Machine-learning estimates, not calculations

## titanium dioxide (100) [P4₂/mnm] grown on germanium monosulfide (100)
surrogate r2SCAN+rVV10 results
ideal work of separation: 0.36 J m-2

## zinc monoantimonide (100) grown on magnesium telluride (11-20)
surrogate r2SCAN+rVV10 results
ideal work of separation: 0.43 J m-2

## cobalt aluminide (110) grown on yttrium fluorosulfide (10-10)
surrogate r2SCAN+rVV10 results
remark: this method failed a lab check: work of separation
ideal work of separation: 1.05 J m-2

## hafnium nitride (100) grown on AuZn(111)
surrogate r2SCAN+rVV10 results
ideal work of separation: 2.05 J m-2

## magnesium oxide (100) grown on lead telluride (110)
surrogate r2SCAN+rVV10 results
ideal work of separation: 0.39 J m-2

## P63/mmc Ru(0001) on P63mc ZnO(10-10)
surrogate r2SCAN+rVV10 results
remark: this method failed a lab check: work of separation
ideal work of separation: 1.92 J m-2

## hexagonal niobium nitride (10-12) grown on potassium magnesium fluoride (110)
surrogate r2SCAN+rVV10 results
remark: this method failed a lab check: work of separation
ideal work of separation: 1.44 J m-2

## TmTl(111) grown on niobium arsenide (001)
surrogate r2SCAN+rVV10 results
ideal work of separation: 2.89 J m-2

## HfRu(100) grown on zirconium dodecaboride (100)
surrogate r2SCAN+rVV10 results
ideal work of separation: 4.82 J m-2

## Pm-3m ScAl3(110) on Pa-3 RuSe2(100)
surrogate r2SCAN+rVV10 results
remark: this method failed a lab check: work of separation
ideal work of separation: 1.95 J m-2

## boron arsenide (110) grown on chromium sulfide bromide (001)
surrogate r2SCAN+rVV10 results
ideal work of separation: 0.32 J m-2

## iridium(100) grown on protactinium(110)
surrogate r2SCAN+rVV10 results
ideal work of separation: 6.55 J m-2

## scandium monogermanide (111) grown on calcium peroxide (001)
surrogate r2SCAN+rVV10 results
remark: this method failed a lab check: work of separation
ideal work of separation: 5.62 J m-2

## nickel monoboride (111) grown on TcP₃(100)
surrogate r2SCAN+rVV10 results
remark: this method failed a lab check: work of separation
ideal work of separation: 2.22 J m-2

## osmium(0001)/lanthanum oxybromide (001) (matlockite structure) interface
surrogate r2SCAN+rVV10 results
remark: this method failed a lab check: a work of adhesion's change between two substrates
ideal work of separation: 0.58 J m-2

## gallium phosphide (110) grown on Na₄OI₂(001)
surrogate r2SCAN+rVV10 results
ideal work of separation: 0.22 J m-2

## Pt₃Si(11-1) grown on BaMg₂Sb₂(0001)
surrogate r2SCAN+rVV10 results
remark: this method failed a lab check: work of separation
ideal work of separation: 1.92 J m-2

## P-4m2 AlInP2(100) [zincblende (110)] on P21/m TiS3(10-1)
surrogate r2SCAN+rVV10 results
ideal work of separation: 0.33 J m-2

## tantalum nitride (10-11) [P-6m2] grown on PdCoO₂(0001)
surrogate r2SCAN+rVV10 results
ideal work of separation: 5.88 J m-2

## tetrairon nitride (100) grown on iron platinum (100)
surrogate r2SCAN+rVV10 results
ideal work of separation: 5.35 J m-2

## iron diarsenide (101) grown on LiAlSi(100)
surrogate r2SCAN+rVV10 results
ideal work of separation: 2.31 J m-2

## zinc(0001)/hafnium oxide (210) (polar orthorhombic hafnia structure) interface
surrogate r2SCAN+rVV10 results
remark: this method failed a lab check: a work of adhesion's change between two substrates
ideal work of separation: 0.83 J m-2

## titanium digermanide (111) grown on germanium nitride (10-10)
surrogate r2SCAN+rVV10 results
remark: this method failed a lab check: work of separation
ideal work of separation: 2.74 J m-2

## Immm K2PtS2(011) on F-43m InSb(110)
surrogate r2SCAN+rVV10 results
ideal work of separation: 0.24 J m-2

## Ti₃AlN(110) grown on silver aluminum selenide (101)
surrogate r2SCAN+rVV10 results
remark: this method failed a lab check: work of separation
ideal work of separation: 2.66 J m-2

## rhenium(0001) grown on Cu₃Sn(100)
surrogate r2SCAN+rVV10 results
ideal work of separation: 3.99 J m-2

## Gd₃BiO₃(100) grown on zirconium oxysulfide (110)
surrogate r2SCAN+rVV10 results
ideal work of separation: 1.65 J m-2

## Li(110) on ScPO4(100) (zircon structure)
surrogate r2SCAN+rVV10 results
remark: this method failed a lab check: a work of adhesion's change between two substrates
ideal work of separation: 1.09 J m-2

## ditantalum nitride (0001) grown on MgAl₂Se₄(0001)
surrogate r2SCAN+rVV10 results
remark: this method failed a lab check: work of separation
ideal work of separation: 0.92 J m-2

## cesium oxide (0001) grown on MgB₉N(0001)
surrogate r2SCAN+rVV10 results
ideal work of separation: 0.37 J m-2

## niobium arsenide (001) grown on Ti₃InN(110)
surrogate r2SCAN+rVV10 results
ideal work of separation: 4.16 J m-2

## P4/mmm NbIr(101) on P6/mmm SrAg5(0001)
surrogate r2SCAN+rVV10 results
ideal work of separation: 2.79 J m-2